Estimated by a model fitted to DFT

Compound, Symmetry, Case, Theory, Remark, Result
monoclinic HfO2, -, yttrium on the hafnium site adjacent to lithium in an interstitial position (Y_Hf–Li_i), ML-HSE06, shallow levels aren't counted, charge-state transition level (0/-) referenced to the VBM 5.58 eV
sapphire (Al2O3), -, copper on the aluminum site adjacent to the oxygen vacancy (CuAl–VO), ML-predicted HSE06, shallow levels aren't counted, charge-state transition level (2+/+) referenced to the VBM 0.7 eV
AlN, -, iron on the aluminum site adjacent to carbon in an interstitial position (Fe_Al–C_i), ML-HSE06, shallow levels aren't counted, charge-state transition level (0/-) referenced to the VBM 3.14 eV
quartz (SiO2), P3221, nitrogen on the oxygen site adjacent to chromium in an interstitial position (N_O–Cr_i), ML-predicted HSE06, shallow levels aren't counted, charge-state transition level (0/-) referenced to the VBM 6.32 eV